Estimates for ideal, clean interfaces

## cubic TmIn₃(110)/trigonal IrGe₄(10-11) junction
estimated r2SCAN+rVV10 results
work of interfacial separation: 1.88 J m-2

## I4/mcm Ta2Si(101) on P-6m2 WC(10-10)
estimated r2SCAN+rVV10 results
work of interfacial separation: 4.57 J m-2

## cubic ScPt₃(111)/rhombohedral CaPdF₆(11-20) junction
estimated r2SCAN+rVV10 results
remark: this method failed a lab check: work of separation
work of interfacial separation: 2.63 J m-2

## orthorhombic CaTi₂O₄(021)/tetragonal Nb₅Te₄(110) junction
estimated r2SCAN+rVV10 results
work of interfacial separation: 1.71 J m-2